Ti3CrN in Cmcm by ML-DFT (r2SCAN) → ρ(300 K) 81 uOhm cm
rock-salt lithium fluoride (100) on top of tetragonal titanium trialuminide (001) by ML-r²SCAN+rVV10 (remark: this method failed a lab check) → ideal work of separation (W_sep) 0.56 J m⁻²
strontium molybdate in P-1 by ML-DFT (r2SCAN) → bulk elastic modulus 58 GPa
Rb4ZnAg2Sn5S10 in Pc by ML-DFT (r2SCAN) → ε_inf 5.53
silver copper indium sulfide AgCuIn2S4 in P21, (1 0 1) slab by ML-DFT (r2SCAN) → VBM depth below vacuum 5.48 eV
interface between CuZn(110) and lithium fluoride (110) by ML-r²SCAN+rVV10 with HSE06 band edges → n-type barrier height 5.93 eV
Y4Ir2Pd in R-3m by ML-DFT (r2SCAN) → ρ(300 K) 15.8 uOhm cm
P-62m TaN(11-20) on I-4 ZnGa2Te4(100) by ML-r²SCAN+rVV10 with HSE06 band edges (remark: this method failed a lab check) → n-type barrier height 1.14 eV